| crystal | space group | system | method | remark | result |
|---|---|---|---|---|---|
| ZrCu5 | P42/mmc | - | ML-r2SCAN meta-GGA | - | ΔEf -0.07 eV per atom |
| a-CoHfSiB (atomic ratio Co:Hf:Si:B = 55:18:8:19) | - | - | ML-r2SCAN meta-GGA | a learned potential made the glass; the modulus is about 15% above a fully relaxed glass's | tensile modulus 177 GPa |
| V16Si7CO56 | R-3 | - | ML-r2SCAN meta-GGA | - | average electron effective mass 9.4 m₀ |
| amorphous Zn56Mg23Hf18In3 oxide | - | - | ML-r2SCAN meta-GGA | a learned potential made the glass | static relative permittivity εr 13.9 |
| Li4CaInAg2 | Pmma | - | ML-r²SCAN+rVV10 | - | shear modulus μ 16.4 GPa |
| Sr2IrSn2 | No. 12 | - | ML-r2SCAN meta-GGA | - | ΔEf -0.64 eV per atom |
| Ni3Sb–Ge(110) interface | - | - | ML-r²SCAN with HSE06 band edges | this method failed a lab check | electron injection barrier 0.57 eV |
| Pd(001) in contact with Ta2Si(112) | - | - | ML-r²SCAN+rVV10 | this method failed a lab check | separation work 5.00 J/m^2 |
| melt-quenched amorphous Si28.8La7.6O52.8N10.8 | - | - | ML-r2SCAN meta-GGA | a learned potential made the glass | formation energy -2.72 eV per atom |
| LiZn6Mo16TcO56 | P1 | - | ML-r2SCAN meta-GGA | - | compression modulus 22.0 GPa |
| P6322 Ni3N(0001) on Pnma Rb2ZnCl4(001) | - | - | ML-r²SCAN+rVV10 with HSE06 band edges | this method failed a lab check | electron injection barrier 1.66 eV |
| Hf3ZrO8 | P-1 | Fe on Hf's site | ML-HSE06 hybrid DFT | further charges may be stable | trap level Et − Ev (-1/0) 0.67 eV |
| WAl | Pm-3m | (100) surface | ML-DFT (PBEsol) | - | vacuum work function 4.07 eV |
| Ir3Pb/amorphous HfO2 gate stack, with 4.5 O/nm² at the interface | - | - | ML-r2SCAN meta-GGA | a learned potential made the glass; this method failed a lab check | effective work function (EWF) 5.16 eV |
| monolayer ZrS3 supported on Pd(100) | - | - | ML-r²SCAN+rVV10 with HSE06 band edges | this method failed a lab check | electron injection barrier 0.46 eV |
| Sc10Ge3Sb3(10-10) | No. 189 | - | ML-r2SCAN meta-GGA | - | vacuum work function 4.22 eV |
| melt-quenched amorphous Ba31.5W5.5Ge5O58 | - | - | ML-r²SCAN+rVV10 | a learned potential made the glass | formation energy -2.83 eV per atom |
| InP (indium phosphide) | No. 186 | neutral In monovacancy (VIn), in the indium-rich limit | ML-r2SCAN meta-GGA | - | energy of formation 4.56 eV |
| RbLiSc2Te4 | No. 164 | - | ML-r2SCAN meta-GGA | - | high-frequency dielectric constant ε∞ (r2SCAN) 7.62 |
| CsKMnSe2 | Pmmm | - | ML-HSE06 hybrid DFT | - | optical dielectric constant 3.97 |
| SrRh4CuIn2 | No. 166 | - | ML-r2SCAN meta-GGA | - | shear modulus μ 42.6 GPa |
| LiPuH2Cl8 | P-1 | (11-1) surface, from the bulk band edges | ML-HSE06 hybrid DFT | - | ionization potential (IP) 8.52 eV |
| melt-quenched amorphous Al32Sr13.7O39N15.2 | - | - | ML-HSE06 hybrid DFT | a learned potential made the glass | estimated bandgap with tail states 3.53 eV |
| Sc2Si2O7(010)/KHoS2(0001) | - | - | ML-r²SCAN+rVV10 | this method failed a lab check | ideal work of separation (W_sep) 0.93 J/m^2 |
| Mg2TiCo4Sn | No. 123 | - | ML-r2SCAN meta-GGA | - | estimated band gap 0.00 eV |
| Fm-3m CaS(100) on R-3m Sr3V2O8(0001) | - | - | ML-r²SCAN+rVV10 with HSE06 band edges | - | valence band offset (CaS relative to Sr3V2O8) 2.36 eV |
| FrCs2PbI4Br3 | No. 12 | - | ML-r²SCAN+rVV10 | - | mh 1.37 m₀ |
| melt-quenched amorphous Ge21Mg13.3Ta6.1O38.2N21.5 | - | - | ML-r2SCAN meta-GGA | a learned potential made the glass | formation energy -1.86 eV per atom |
| chalcopyrite CuBS2 | - | substitutional C impurity at the B site (CB) | ML-r²SCAN with HSE06 band edges | further charges may be stable | trap level Et − Ev (-1/0) 1.73 eV |
| TiSi(001)/Ti2AlN(0001) | - | - | ML-r²SCAN+rVV10 | this method failed a lab check | ideal work of separation (W_sep) 3.96 J/m^2 |
| Sc2HfZrO | I4/mmm | - | ML-r2SCAN meta-GGA | - | estimated band gap 0.00 eV |
| PrNiCH | No. 166 | - | ML-HSE06 hybrid DFT | 4f levels left out | estimated band gap 0.00 eV |